crystal  symmetry  system  theory  remark  result
SrNiPdS3 (strontium nickel palladium sulfide)  I-4m2  -  ML-r2SCAN meta-GGA  -  high-frequency dielectric constant ε∞ 10.2
amorphous Co–B–P (65 at.% Co, 22 at.% B and 13 at.% P)  -  -  ML-r2SCAN meta-GGA  a learned potential made the glass; the modulus is about 15% above a fully relaxed glass's  Young's modulus E 189 GPa
amorphous Zn–Sb–S (21 at.% Zn, 31 at.% Sb and 48 at.% S)  -  -  ML-r²SCAN with HSE06's shift  a learned potential made the glass; this method failed a lab check  predicted Tauc gap energy ET 1.15 eV
La2MnAlS6 (lanthanum manganese aluminum sulfide)  P21/c  substitutional Sb on the La site (SbLa)  ML-r²SCAN with HSE06 band edges  further charges may be stable  acceptor level (0/-) above Ev 1.05 eV
bcc wolfram  -  isolated Cu impurity  ML-r2SCAN meta-GGA  -  dissolution energy from the elemental solute 1.63 eV
(0001)-oriented Rh2HfO4F2 surface  P-3m1  -  ML-r²SCAN+rVV10  -  valence band maximum below the vacuum level 6.92 eV
Na2PbUF8 (sodium lead uranium fluoride)  P-1  -  ML-r²SCAN+U  without LO-TO splitting  highest Γ-point phonon frequency 466 cm-1
Bi(0001) on La2SiO5(−101) (X1 oxyorthosilicate structure)  -  -  ML-r²SCAN+rVV10  this method failed a lab check  ideal work of separation 0.36 J m-2
Ba4Tm6O13 (barium thulium oxide)  Iba2  (100) surface, from the bulk band edges  ML-r2SCAN meta-GGA  4f levels left out  valence band maximum below the vacuum level 4.40 eV
ScGaF6 (scandium gallium fluoride)  P2  -  ML-r2SCAN meta-GGA  -  total (electronic + ionic) dielectric constant 6.8
Ag (111)/LaPO4 (010)  -  -  ML-r²SCAN+rVV10 with HSE06 band edges  -  n-SBH 3.60 eV
Sc16Ti8C9N3  R-3m  -  ML-r2SCAN meta-GGA  -  resistivity ρ at 300 K 56 micro-ohm cm